# Output of a DFT surrogate for known or invented materials

| compound | symmetry | system | method | remark | result |
|---|---|---|---|---|---|
| Ti3Ga2NiB2Ru6Au4 | Imm2 | - | ML-HSE06 | - | predicted bandgap 0.0 eV |
| Bi2HgO4 | P-1 | (110) surface plane | ML-r2SCAN | - | VBM depth below vacuum 5.3 eV |
| LiSiB | F-43m | (331) surface plane | ML-r2SCAN | - | VBM depth below vacuum 3.5 eV |
| amorphous Ga42.4O45.5N12.1 | - | - | ML-r2SCAN+rVV10 | a learned potential made the glass | elastic modulus (E) 125 GPa |
| Hf3TiPt2Br | Immm | - | ML-r2SCAN | - | Drude plasma energy ħΩ_p 2.6 eV |
| MgSeO4 | P2/c | - | ML-HSE06 | without LO-TO splitting | highest phonon wavenumber at q = 0 (without LO–TO splitting) 854 cm^-1 |
| monolayer ZrS3 on ZrN(100) | - | - | ML-r2SCAN+rVV10 | - | energy per unit area to separate the interface into unrelaxed slabs 3.0 J m⁻² |
| MgSn2O5 | Cmcm | gadolinium dopant on a tin site, defect formation energy minimized over growth conditions | ML-r2SCAN with HSE06 band edges | further charges may be stable | formation energy ΔE_f with the Fermi level at the center of the bandgap 1.9 eV |